According to ML-r2SCAN, hexagonal ZnSCN in No. 186 has an electronic dielectric constant of 3.87.
At the ML-r²SCAN+U level, rhombohedral VRhO3 in No. 146 shows a modulus of rigidity of 89 GPa.
According to ML-r2SCAN, the orthorhombic In3AlN4 (120) surface in No. 31 has an E_surf of 1.66 J/m2.
According to ML-HSE06, a-Si0.67Al0.25Y0.08O1.83 (remark: a learned potential made the glass) has an estimated electronic gap counting tail states of 5.90 eV.
At the ML model of a dielectric-dependent hybrid+SOC level, the junction between YSc0.25Ga0.75O3 and LaGa0.25Al0.75O3 grown on YGa0.75Sc0.25O3(001) (remark: this method failed a lab check) shows a conduction band offset Ec(LaAl0.75Ga0.25O3) − Ec(YGa0.75Sc0.25O3) of -0.69 eV.
At the ML-r²SCAN+rVV10 with HSE06 band edges level, Fm-3m ZrN(100) on P63/mmc BaAgSb(0001) (remark: this method failed a lab check) shows an n-type SBH of 0.56 eV.
At the ML-r²SCAN+rVV10 level, monoclinic Mg3ZnCu8Si4Te12S4 in No. 8 shows a static dielectric constant ε0 of 10.8.
At the ML-r2SCAN level, BaSeO4 in P21/c shows an effective mass of electrons of 0.57 m₀.